Calculated results with some random noise added

Formula; Space group; Case; Functional; Remark; Result
4H-SiC; P63mc; first-neighbour pair formed by one F atom in place of a host C atom and the V_Si defect; approximate HSE06; -; transition level above valence band (-1/-2) 2.23 eV
β-Ga2O3; -; 1NN complex of the F_O substitutional defect with Sn at a site normally held by Ga; approximate HSE06; -; thermodynamic +2/0 level above the valence band 3.35 eV
monoclinic ZrO2; -; complex of one Al atom in place of a host Zr atom and Si at a site normally held by Zr at nearest-neighbour separation; approximate HSE06; the host may rearrange around Al_Zr–Si_Zr(+1); thermodynamic charge transition level (+1/0) from the valence band 0.62 eV
α-quartz SiO2; -; Al at a site normally held by Si in the first coordination shell of the C-on-O substitution; approximate HSE06; "Al_Si–C_O(0) has rearranged away from the named sites; Al_Si–C_O(-1) is lower with its parts further apart"; transition level above valence band (0/-1) 4.2 eV
2H-WS2; P63/mmc; Mo_W-V_S pair; approximate HSE06; -; transition level above valence band (0/-1) 0.77 eV
α-Al2O3; R-3c; substitutional Y on the Al sublattice; approximate HSE06; -; +1/0 thermodynamic level (from VBM) 0.22 eV
wurtzite GaN; -; Ca substituting for Ga directly beside one Ga atom in an interstitial position; approximate HSE06; -; E(+2/0) − E_VBM 2.92 eV
InGaZnO4; P2/m; Hf replacing an In atom next to a V_Ga vacancy, an ordered alloy; approximate HSE06; "Hf_In–v_Ga(+2) can rearrange into a lower defect; the host may rearrange around Hf_In–v_Ga(+2); the host may rearrange around Hf_In–v_Ga(+1); Hf_In–v_Ga can rearrange into a lower defect"; transition level above valence band (+2/+1) 0.47 eV
cubic CaF2; -; vacant calcium site; approximate HSE06; the host may rearrange around v_Ca(0); transition level above valence band (0/-1) 1.93 eV
MgO; Fm-3m; B_Mg-Ga_Mg complex; approximate HSE06; -; thermodynamic charge transition level (+2/0) from the valence band 5.25 eV
silicon; -; Co atom at an interstitial site; approximate HSE06; -; transition level above valence band (+1/0) 0.98 eV
zinc-blende GaP; -; Cd replacing a Ga atom next to Zn substituting for Ga; approximate HSE06; -; thermodynamic -1/-2 level above the valence band 1.11 eV
monoclinic HfO2; P21/c; N interstitial paired with substitutional Ta on the Hf site at nearest-neighbour distance; approximate HSE06; "Ta_Hf–N_i(-2) can rearrange into a lower defect; Ta_Hf–N_i can rearrange into a lower defect"; transition level above valence band (0/-2) 3.76 eV
cubic In2O3; -; C on the O site; approximate HSE06; at or just beyond a band edge in HSE06; position of the +2/-1 level above the VBM 2.88 eV
zinc-blende GaAs; -; nearest-neighbor pair of the gallium vacancy and indium in place of one gallium atom; approximate HSE06; In_Ga–v_Ga can rearrange into a lower defect; -1/-2 thermodynamic level (from VBM) 0.75 eV
rutile SnO2; -; vacancy on the O sublattice and Ga occupying one Sn site side by side; approximate HSE06; at or just beyond a band edge in HSE06; transition level above valence band (+1/0) 3.08 eV
zircon, ZrSiO4; -; La_Zr-V_O complex; approximate HSE06; -; thermodynamic +2/+1 level above the valence band 0.28 eV
zinc-blende SiGe; -; substitutional C on the Si sublattice next to a F interstitial, an ordered alloy; approximate HSE06; "C_Si–F_i(+1) can rearrange into a lower defect; C_Si–F_i(-1) can rearrange into a lower defect"; thermodynamic +1/-1 level above the valence band 1.05 eV
wurtzite AlN; -; Sc at an Al site beside Ge substituting for Al; approximate HSE06; some electrons of Ge_Al–Sc_Al(-2) may be the host's own; transition level above valence band (-1/-2) 5.62 eV
β-Si3N4; -; Mg on Si's site; approximate HSE06; -; 0/-1 ionization level above the VBM 0.47 eV
cubic Y2O3; Ia-3; Hf on Y's site next to interstitial O; approximate HSE06; -; location of ε(+2/+1) above the valence band edge 0.3 eV
hexagonal La2O3; -; N_O-Zr_La complex; approximate HSE06; "the host may rearrange around N_O–Zr_La(+5); N_O–Zr_La(+5) may not be converged"; +5/+3 thermodynamic level (from VBM) 1.83 eV
zinc-blende CdTe; F-43m; substitutional In on the Cd sublattice next to a H_i interstitial; approximate HSE06; -; transition level above valence band (+2/0) 0.61 eV
diamond-cubic Ge; -; B_Ge-F_i pair; approximate HSE06; -; 0/-2 level relative to the VBM 0.24 eV
Hf0.5Zr0.5O2 in hafnia's polar orthorhombic form, with Hf and Zr in alternate (001) planes; -; Sc_Hf-Si_Hf pair; approximate HSE06; some electrons of Sc_Hf–Si_Hf(-2) may be the host's own; thermodynamic charge transition level (-1/-2) from the valence band 4.6 eV
litharge-type SnO; -; Na on Sn's site next to interstitial H; approximate HSE06; at or just beyond a band edge in HSE06; ε(0/-2) − E_V 0.8 eV
wurtzite ZnO; P63mc; Sn at a site normally held by Zn paired with Cu at a site normally held by Zn at nearest-neighbour distance; approximate HSE06; -; transition level for +2/+1 relative to the VBM 2 eV
Si2N2O; Cmc21; Si vacancy; approximate HSE06; "v_Si(-3) may not be converged; v_Si(-4) may not be converged; v_Si can rearrange into a lower defect"; -3/-4 ionization level above the VBM 4.26 eV
anatase TiO2; -; N at an O site; approximate HSE06; -; +5/-1 level, VBM-referenced 2.05 eV
rhombohedral LaAlO3; -; Hf on Al's site next to Mg on Al's site; approximate HSE06; -; transition level above valence band (+2/+1) -0.09 eV